Within ML-r2SCAN+rVV10 with HSE06 band edges, 1L-WSi2N4/Td-WTe2 (remark: this method failed a lab check) is found to have an electron barrier height of 1.58 eV.

1L-GeSe/Ir(100) was studied in ML-r2SCAN+rVV10 with HSE06 band edges (remark: this method failed a lab check), where its electron barrier height equals 0.72 eV.

Within ML-r2SCAN+rVV10 with HSE06 band edges, 1L-ZrS3/Bi(01-12) (remark: this method failed a lab check) is found to have an electron barrier height of 0.11 eV.

Within ML-r2SCAN+rVV10 with HSE06 band edges, 1L-WSSe (S side down)/Ir(100) (remark: this method failed a lab check) is found to have an electron barrier height of 0.80 eV.

monolayer Sb2Te3 on Mg(0001) was studied in ML-r2SCAN+rVV10 with HSE06 band edges (remark: this method failed a lab check), where its electron barrier height equals -0.42 eV.

1L-HfSe2/TaN(110) was studied in ML-r2SCAN+rVV10 with HSE06 band edges (remark: this method failed a lab check), where its electron barrier height equals 0.14 eV.

Within ML-r2SCAN+rVV10 with HSE06 band edges, monolayer WSi2N4 on Nb2CS2 (remark: this method failed a lab check) is found to have an electron barrier height of 2.37 eV.

monolayer ZrS2 on Tl(0001) was studied in ML-r2SCAN+rVV10 with HSE06 band edges (remark: this method failed a lab check), where its electron barrier height equals 0.28 eV.

1L-ZrS3/Au(100) was studied in ML-r2SCAN+rVV10 with HSE06 band edges (remark: this method failed a lab check), where its electron barrier height equals 0.17 eV.

Within ML-r2SCAN+rVV10 with HSE06 band edges, 1L-BiOBr/Cu(110) (remark: this method failed a lab check) is found to have an electron barrier height of -0.58 eV.

1L-h-BN/Mg(0001) was studied in ML-r2SCAN+rVV10 with HSE06 band edges (remark: this method failed a lab check), where its electron barrier height equals 2.53 eV.

Within ML-r2SCAN+rVV10 with HSE06 band edges, 1L-α-In2Se3 (octahedral In down)/Al(110) (remark: this method failed a lab check) is found to have an electron barrier height of -0.34 eV.

1L-GaSe/Ni(100) was studied in ML-r2SCAN+rVV10 with HSE06 band edges (remark: this method failed a lab check), where its electron barrier height equals 0.94 eV.

Within ML-r2SCAN+rVV10 with HSE06 band edges, 1L-PtS2/CoSi2(110) (remark: this method failed a lab check) is found to have an electron barrier height of 1.10 eV.

Within ML-r2SCAN+rVV10 with HSE06 band edges, 1L-ZrNCl/Zn(10-10) (remark: this method failed a lab check) is found to have an electron barrier height of 0.21 eV.

Within ML-r2SCAN+rVV10 with HSE06 band edges, 1L-TiS3/Rh(110) (remark: this method failed a lab check) is found to have an electron barrier height of 0.24 eV.

1L-GaTe/Ag(100) was studied in ML-r2SCAN+rVV10 with HSE06 band edges (remark: this method failed a lab check), where its electron barrier height equals 0.45 eV.

1L-MoSe2/Ni(100) was studied in ML-r2SCAN+rVV10 with HSE06 band edges (remark: this method failed a lab check), where its electron barrier height equals 0.83 eV.

1L-HfS2/Tl(10-10) was studied in ML-r2SCAN+rVV10 with HSE06 band edges (remark: this method failed a lab check), where its electron barrier height equals 0.24 eV.

1L-SnSe/Al(110) was studied in ML-r2SCAN+rVV10 with HSE06 band edges (remark: this method failed a lab check), where its electron barrier height equals 0.58 eV.

Within ML-r2SCAN+rVV10 with HSE06 band edges, 1L-WSSe (Se side down)/Zn(0001) (remark: this method failed a lab check) is found to have an electron barrier height of 0.84 eV.

1L-GaS/graphite was studied in ML-r2SCAN+rVV10 with HSE06 band edges (remark: this method failed a lab check), where its electron barrier height equals 0.99 eV.

monolayer α-In2Se3 (tetrahedral In down) on TiTe2 was studied in ML-r2SCAN+rVV10 with HSE06 band edges (remark: this method failed a lab check), where its electron barrier height equals 1.00 eV.

Within ML-r2SCAN+rVV10 with HSE06 band edges, 1L-PtS2/Ir(111) (remark: this method failed a lab check) is found to have an electron barrier height of 1.27 eV.